Crystal & Space group & Case & Functional & Result \\
\hline
CaNiP2O7 & C2 & - & ML-PBEsol+U & total (electronic + ionic) dielectric constant 9.7 \\
Na$_{2}$WO$_{2}$S$_{2}$ & Amm2, orthorhombic & temperature: 300 K & ML-r2SCAN+rVV10 & k$_{L}$ (no isotope scattering) 1.87 W/mK \\
Sr$_{3}$Eu$_{5}$S$_{8}$O$_{24}$ & Pmc2$_{1}$, orthorhombic & - & ML-r²SCAN & predicted energy gap 0.29 eV \\
Cd$_{5}$Bi$_{4}$Au$_{15}$ & R32, rhombohedral & - & ML-PBEsol+SOC & ρ(300 K) 36.2 μΩ-cm \\